Machine-learning estimates, not calculations

compound & functional & remark & work of separation [J/m2] \\
\hline
HoTl(110) (Pm$\bar{3}$m)/YP(100) (Fm$\bar{3}$m) interface & estimated r²SCAN+rVV10 & - & 1.31 \\
Cu(110) (Fm$\bar{3}$m)/TaO$_2$(100) (P4$_2$/mnm) interface & estimated r²SCAN+rVV10 & - & 0.83 \\
CaIr$_2$P$_2$(10$\bar{1}$0) (P3$_2$21)/MnF$_2$(110) (P4$_2$/mnm) interface & estimated r²SCAN+rVV10 & - & 1.17 \\
NaYS$_2$(10$\bar{1}$4) (R$\bar{3}$m)/C(100) (Fd$\bar{3}$m) interface & estimated r²SCAN+rVV10 & - & 0.76 \\
HfIr$_3$(100) (Pm$\bar{3}$m)/Pt(110) (Fm$\bar{3}$m) interface & estimated r²SCAN+rVV10 & - & 5.47 \\
Si(111) (Fd$\bar{3}$m)/Sb$_2$Te$_3$(0001) (R$\bar{3}$m) interface & estimated r²SCAN+rVV10 & - & 0.97 \\
K$_2$MgH$_4$(001) (I4/mmm)/PrBr$_3$(10$\bar{1}$0) (P6$_3$/m) interface & estimated r²SCAN+rVV10 & - & 0.18 \\
RuB$_2$(110) (Pmmn)/BaO(100) (Fm$\bar{3}$m) interface & estimated r²SCAN+rVV10 & this method failed a lab check: work of separation & 0.98 \\